Surrogate-model predictions

wurtzite GaN in P63mc, Mg on Ga's site next to Si on N's site; ML-predicted HSE06 hybrid DFT (remark: shallow levels aren't counted); E(0/1-) - E_VBM: 1.59 eV
m-hafnium(IV) oxide, B(Hf)–W(Hf) complex; ML-estimated HSE06 hybrid DFT (remark: shallow levels aren't counted); E(3+/2+) - E_VBM: 0.23 eV
germanium, Ga(Ge)–Ni(i) complex; surrogate HSE06 hybrid DFT (remark: shallow levels aren't counted); E(0/1-) - E_VBM: 0.28 eV
hafnon (hafnium(IV) silicate), F(O)–Zn(Hf) complex; ML-HSE06 hybrid DFT (remark: shallow levels aren't counted); E(1-/3-) - E_VBM: 6.3 eV
monoclinic zirconium(IV) oxide, Ga(O)–V(Zr) complex; estimated HSE06 hybrid DFT (remark: shallow levels aren't counted); E(4-/5-) - E_VBM: 4.48 eV
α-aluminum(III) oxide in #167, W(Al)–Cl(i) complex; estimated HSE06 hybrid DFT (remark: shallow levels aren't counted); E(1+/0) - E_VBM: 4.18 eV
bixbyite scandium sesquioxide, Be(Sc)–La(Sc) complex; estimated HSE06 hybrid DFT (remark: shallow levels aren't counted); E(1+/0) - E_VBM: 1.11 eV
rutile germanium(IV) oxide, Ga(Ge)–Se(O) complex; ML-HSE06 hybrid DFT (remark: shallow levels aren't counted); E(5+/4+) - E_VBM: 0.06 eV
β-Si3N4 in P63/m, B on Si's site next to Ga on N's site; ML-estimated HSE06 hybrid DFT (remark: shallow levels aren't counted); E(1-/2-) - E_VBM: 4.86 eV
monoclinic indium gallium zinc oxide in #10, Ba(Ga)–S(O) complex, ordered alloy phase; ML-estimated HSE06 hybrid DFT (remark: shallow levels aren't counted); E(1+/1-) - E_VBM: 1.75 eV
rutile tin(IV) oxide in #136, N(O)–Ti(Sn) complex; ML-predicted HSE06 hybrid DFT (remark: shallow levels aren't counted); E(5+/4+) - E_VBM: 0.71 eV
bixbyite diindium trioxide, Cl(O)–Li(In) complex; estimated HSE06 hybrid DFT (remark: shallow levels aren't counted); E(0/1-) - E_VBM: 0.9 eV